Rough figures, taken from calculations and perturbed at random

With approximate HSE06, we obtain for Ge occupying one Si site with the Li interstitial as its nearest neighbour in c-Si a binding energy of the neutral pair of 0 eV.
With approximate HSE06, we obtain for an empty P lattice site in the first coordination shell of substitutional Sn on the In site in zinc-blende InP [F-43m] a binding energy (positive if they attract) (between neutral defects) of 0.86 eV.
With approximate HSE06, we obtain for C on Si's site next to Sc on Si's site in 4H-SiC [P63mc] a defect-pair binding energy for C_Si(0) + Sc_Si(0) → C_Si–Sc_Si(0) of 0.54 eV.
Calculations on Sn on the Ga sublattice adjacent to a single H interstitial in zinc-blende GaAs [F-43m] with approximate HSE06 yield a defect-pair binding energy for Sn_Ga(+1) + H_i(+1) → Sn_Ga–H_i(+2) of -0.07 eV.
Calculations on the Cd_Ga-In_Ga complex in wurtzite GaN [P63mc] with approximate HSE06 yield a complex binding energy with E_F at the valence band's top of 0.08 eV.
Calculations on C on the S site next to a Ti_Mo substitution in 2H-MoS2 with approximate HSE06 yield a binding energy (positive if they attract) (Fermi level at mid-gap) of 0.06 eV.
With approximate HSE06, we obtain for a complex of C at an O site and a H interstitial in monoclinic HfO2 [P21/c] (remark: C_O–H_i(+7) may not be converged; the host may rearrange around C_O(+6); C_O(+6) may not be converged) a binding energy evaluated at the host's own trapped hole's level of -1.56 eV.
Calculations on an interstitial Cu atom and C occupying one O site on neighbouring sites in α-Al2O3 [R-3c] with approximate HSE06 (remark: C_O–Cu_i(+8) may not be converged; C_O(+6) may not be converged; a level of C_O–Cu_i may be missing) yield a binding energy when E_F lies at the valence band's top of -3.83 eV.
With approximate HSE06, we obtain for Nb at a site normally held by Zr in the first coordination shell of La at a site normally held by Zr in monoclinic ZrO2 a defect-pair binding energy for La_Zr(-1) + Nb_Zr(0) → La_Zr–Nb_Zr(-1) of 0.5 eV.
With approximate HSE06, we obtain for the Al_Ga-C_O complex in β-Ga2O3 a neutral binding energy of -0.47 eV.
Calculations on C substituting for O next to Ta replacing a Hf atom in HfZrO4 [Pc] (an ordered alloy) with approximate HSE06 yield an energy released by the reaction C_O(-2) + Ta_Hf(+1) → C_O–Ta_Hf(-1) of 1.01 eV.
Calculations on Be on Al's site next to Y on Al's site in wurtzite AlN with approximate HSE06 yield an energy lowering upon pairing, Be_Al(0) + Y_Al(0) → Be_Al–Y_Al(0) of 0.18 eV.
Calculations on the nearest-neighbour configuration of the V_N defect and the Si_B substitutional defect in bulk hexagonal BN with approximate HSE06 (remark: Si_B–v_N(0) has rearranged away from the named sites) yield a binding energy (positive if they attract) (between neutral defects) of 4.34 eV.